Approximate values from a learned model for possibly hypothetical materials (not simulated directly).

ML-r2SCAN run on MgMn2Rh3 [#123], (201) slab finished: surface energy = 2.06 J/m²
ML-r2SCAN+rVV10 run on Ge–Te–Se glass (54 at.% Ge, 35 at.% Te and 11 at.% Se) (remark: a learned potential made the glass) finished: Young's modulus = 33.1 GPa
ML-r2SCAN+rVV10 run on ScCl3(0001) [R-3] deposited on BAs(110) [F-43m] (remark: this method failed a lab check) finished: work of separation = 0.18 J/m²
ML-r2SCANh run on AlBiB2O6 [P-1] finished: electronic permittivity = 3.75